monoclinic PbScAlS4(100) [C2/m] (from the bulk band edges) was studied in ML-HSE, where its ionization potential equals 5.88 eV.

monoclinic AuAgW2O8(110) [C2/m] (from the bulk band edges) was studied in ML-HSE, where its ionization potential equals 8.00 eV.

Within ML-r2SCAN+rVV10, antifluorite (NH4)2ReBr6(110) (from the bulk band edges) is found to have an ionization potential of 5.99 eV.

rhombohedral NaLi3BaB6O12(0001) [R-3] (from the bulk band edges) was studied in ML-HSE, where its ionization potential equals 6.05 eV.

Within ML-r²SCAN, monoclinic Cu2TiS3(11-1) [C2/m] (from the bulk band edges) is found to have an ionization potential of 5.30 eV.

Within ML-HSE, rhombohedral NiPdF6(10-11) [R-3] (from the bulk band edges) is found to have an ionization potential of 10.83 eV.

Within ML-r2SCAN+rVV10, orthorhombic K2CuNbSe4(001) [Fddd] (from the bulk band edges) is found to have an ionization potential of 4.75 eV.

Within ML-r2SCAN+rVV10, the (111) surface of NaCuAl2Te4 [C2] (from the bulk band edges) is found to have an ionization potential of 5.04 eV.

monoclinic CaMg3O6(010) [C2/m] (from the bulk band edges) was studied in ML-r2SCAN+U, where its ionization potential equals 5.20 eV.

trigonal YbMg2RuH8(01-13) [P-3m1] (from the bulk band edges) was studied in ML-r²SCAN, where its ionization potential equals 3.03 eV.

trigonal Li2Sr2Sn2Te5(0001) [P-3m1] (from the bulk band edges) was studied in ML-HSE, where its ionization potential equals 4.21 eV.

Within ML-r²SCAN, double perovskite Mn2CrSbO6(100) (from the bulk band edges) is found to have an ionization potential of 5.38 eV.

orthorhombic VN2H(001) [P2_12_12_1] (from the bulk band edges) was studied in ML-r²SCAN, where its ionization potential equals 4.88 eV.

Within ML-r2SCAN+rVV10, monoclinic Ba2ZnS4(10-1) [P2_1/m] (from the bulk band edges) is found to have an ionization potential of 4.02 eV.

Within ML-HSE, trigonal Ca3Al3TaGe2O14(10-10) [P321] (from the bulk band edges) is found to have an ionization potential of 8.82 eV.

monoclinic AgZnH5(010) [C2/c] (from the bulk band edges) was studied in ML-r2SCAN+U, where its ionization potential equals 5.86 eV.

The (11-20) surface of MgSe [P63/mmc] (from the bulk band edges) was studied in ML-HSE, where its ionization potential equals 5.83 eV.

Within ML-HSE, the (2-1-11) surface of CaYLu3Ag4Se9 [P31] (from the bulk band edges) is found to have an ionization potential of 5.60 eV.

Within ML-r²SCAN, Ni2SiO4 spinel(110) (from the bulk band edges) is found to have an ionization potential of 7.10 eV.

hexagonal Ba2CuZn2P3(11-20) [P6_3/mmc] (from the bulk band edges) was studied in ML-HSE, where its ionization potential equals 3.28 eV.

rhombohedral CdZnTeSe(01-12) [R3m] (from the bulk band edges) was studied in ML-r2SCAN+rVV10, where its ionization potential equals 5.45 eV.

monoclinic Ga2ZrF6(31-1) [C2/m] (from the bulk band edges) was studied in ML-HSE, where its ionization potential equals 6.05 eV.

The (11-24) surface of Li2CaOS [P63/mmc] (from the bulk band edges) was studied in ML-HSE, where its ionization potential equals 5.03 eV.

orthorhombic Y2O3(310) [Pbcn] (from the bulk band edges) was studied in ML-r2SCAN+U, where its ionization potential equals 6.16 eV.